# Output of a DFT surrogate for known or invented materials

## WIrB3 [Cmcm, No. 63]
ML-DFT-r2SCAN results
ε_2^inter(1 eV): 34.7

## Pt14Pd10Cu2In2Sc7 [P4/mmm, No. 123]
ML-DFT-r2SCAN results
elastic constant C66: 93.9 GPa